Machine-learning estimates, not calculations

- 4H-SiC, single Se atom replacing C paired with B at a site normally held by C at nearest-neighbour distance: surrogate HSE06 binding energy for all-neutral constituents 2.63 eV
- α-quartz SiO2, one H atom in an interstitial position as a nearest neighbour of a single Y atom replacing Si: surrogate HSE06 (remark: shallow levels aren't counted) transition level above valence band (+1/0) 1.01 eV
- monoclinic HfO2 in P21/c, B_Hf-Li_i complex: ML-estimated HSE06 energy released by the reaction B_Hf(-1) + Li_i(+1) → B_Hf–Li_i(0) 1.53 eV
- rhombohedral LaAlO3, F_O substitutional defect directly beside Fe occupying one Al site: ML-estimated HSE06 (remark: shallow levels aren't counted) ε(+2/+1) above the valence band maximum 0.66 eV
- θ-Al2O3 in C2/m, Re on Al's site next to interstitial K: estimated HSE06 equilibrium binding energy at the conduction band's bottom 0.95 eV
- hexagonal GaN, N_i interstitial next to a Ni atom at an interstitial site: ML-HSE06 fixed-charge binding energy (q = +1) 0.89 eV
- Sc2O3, Sc-site Ag with an adjacent Sc vacancy in the -5 charge state, bixbyite: surrogate HSE06 energy barrier for diffusion (excluding formation) 2.26 eV
- LiTaO3 in R3c, interstitial Pd diffusion, rhombohedral, charge 0: ML-predicted r2SCAN long-range migration barrier 0.78 eV